Formula	Symmetry	Case	Theory	Remark	Result
a-SiSnBON (16.4 at.% Si, 14.5 at.% Sn, 7.2 at.% B, 40.2 at.% O and 21.6 at.% N)	-	-	ML-r²SCAN	a learned potential made the glass	DC dielectric constant 11.2
HgNi(SeO₄)₂	No. 176	-	ML-r²SCAN	-	mh 5.0 mₑ
PdInGa2	Cmcm	-	ML-r²SCAN	-	shear modulus 28.6 GPa
Ti₆AuIn	No. 200	-	ML-r²SCAN	-	plasma energy ħω_p 2.25 eV
amorphous S52Si38W10 oxide	-	-	ML-r²SCAN	a learned potential made the glass	DC dielectric constant 5.59
R-3m Bi(01-12) on Pnma SrCaGe(100)	-	-	ML-r2SCAN+rVV10 with HSE06 band edges	this method failed a lab check	Ec − EF at the interface 0.56 eV
Sb (0001)/ML BiOBr junction	-	-	ML-r2SCAN+rVV10	-	ideal work of separation (unrelaxed) 0.24 J m-2
RbCl (100) [Fm-3m] deposited on SrSnO₃ (010) [Pnma]	-	-	ML-r2SCAN+rVV10	this method failed a lab check	work per unit area to separate the interface into two free surfaces 0.93 J m-2
CaSnPb2F12	C2	-	ML-r²SCAN	-	low-frequency dielectric constant 10.6
β-Ga₂O₃ (-201)–ZrRu interface	-	-	ML-r²SCAN	-	areal energy density of the interface -1.45 J m-2
amorphous bismuth silicon gallium oxide (Bi₀.₈₁Si₀.₁₃Ga₀.₀₆O₁.₅₆₅)	-	-	ML-r2SCAN with HSE06's shift	a learned potential made the glass; this method failed a lab check	predicted Tauc optical gap 3.29 eV
BaHfMg₂Al₂	No. 166	-	ML-r²SCAN	-	plasma energy ħω_p 2.79 eV
Hf2Mg3Si4	Cmce	-	ML-r²SCAN	-	plasma energy ħω_p 3.12 eV
WSI (201)	No. 12	-	ML-r2SCAN+rVV10	-	surface formation energy 0.24 J m-2
Au (111) [Fm-3m] on KCl (100) [Fm-3m]	-	-	ML-r2SCAN+rVV10 with HSE06 band edges	this method failed a lab check	Ec − EF at the interface 3.66 eV
Mn5Co3Si16	Cm	(001) surface	ML-r²SCAN	-	surface formation energy 1.87 J m-2
Sc₁₀NbAl₄Ga₄Ir	No. 12	-	ML-r²SCAN	-	predicted band-gap energy 0.00 eV
amorphous Al61As36Y3 oxide	-	-	ML-r²SCAN	a learned potential made the glass	form. energy -2.72 eV per atom
Hg0.0625Zn0.375Cd0.5625S0.1875Se0.8125/InAs0.6875P0.3125 on InP(001)	-	-	ML-HSE06 + spin-orbit coupling	this method failed a lab check	valence band offset of the first layer with respect to the second layer -0.79 eV
MgBaSe₂	No. 8	substitutional Sr on the Ba site (Sr_Ba), under the most favorable growth conditions for the defect	ML-r2SCAN+rVV10 with HSE06 band edges	further charges may be stable	formation energy for EF in the middle of the band gap 0.07 eV
AgScSe₂ (10-10) [P-3m1] deposited on BaWO₄ (112) [I4₁/a]	-	-	ML-r2SCAN+rVV10 with HSE06 band edges	-	valence band offset of the film with respect to the substrate 3.72 eV
Pt₃Mg–a-HfSiO₄ interface, with 2 interfacial O atoms per nm²	-	-	ML-r²SCAN	a learned potential made the glass	work of separation W_sep without relaxation 1.80 J m-2
NaRhO₂ (11-20)	No. 166	from the bulk band edges	ML-HSE06	-	IP 4.87 eV
SrAl₂O₄ (221)	No. 63	-	ML-r²SCAN	-	IP 4.94 eV
a-LaSiYSrON (28.1 at.% La, 9.6 at.% Si, 1.2 at.% Y, 1.2 at.% Sr, 50.9 at.% O and 9 at.% N)	-	-	ML-r²SCAN	a learned potential made the glass	predicted Eg including tail states 3.17 eV
a-Se-Ge-Cu (19 at.% Ge and 14 at.% Cu, balance Se)	-	-	ML-r2SCAN+rVV10	a learned potential made the glass	mass density 4.48 g/cm^3
RuSbO₄	No. 33	-	ML-r2SCANh	-	low-frequency dielectric constant 18.7
amorphous As84La6Y6Ti4 oxide	-	-	an ML model of a learned potential	-	mass density 3.84 g/cm^3
LaCoSeS	No. 14	-	ML-r²SCAN	-	κL (avg., isotopically pure, 300 K, r2SCAN-BTE) 2.05 W/(m·K)
TlMnAs₃Se₆	No. 159	-	ML-HSE06	-	high-frequency dielectric constant ε∞ 7.92
V3Lu on amorphous Al2O3	-	-	ML-r²SCAN	a learned potential made the glass; this method failed a lab check	effective work function (EWF) 3.42 eV
V₅Ge₃N	No. 15	-	ML-r2SCAN, quasi-harmonic to first order	-	average linear CTE at 300 K (r2SCAN) 9.8 ×10⁻⁶ K⁻¹